Estimates from a network trained on simulations for real and hypothetical materials (not first-principles results).

VRh$_{3}$ on AlN(0001) was studied in ML-r²SCAN with HSE06 band edges (remark: this method failed a lab check), where its electron Schottky barrier equals 3.31 eV.
1L-WSi$_{2}$N$_{4}$ on a Sb(01$\bar{1}$2) electrode was studied in ML-r²SCAN+rVV10, where its unrelaxed W$_{sep}$ equals 0.32 J/m2.
Within an ML model of a dielectric-dependent hybrid + spin-orbit coupling, lanthanum scandate/CaZr₀.₂₅Sn₀.₇₅O₃, (001) orientation, at the in-plane lattice constant of BiAl₀.₂₅Sc₀.₇₅O₃ (remark: this method failed a lab check) is found to have a valence band offset ΔE$_{v}$ (positive if lower in the second layer) of 0.77 eV.
glassy As$_{17}$Ga$_{9}$Ge$_{11}$Se$_{56}$S$_{7}$ was studied in ML-r²SCAN+D3 (remark: a learned potential made the glass), where its energy of formation per atom equals -0.21 eV per atom.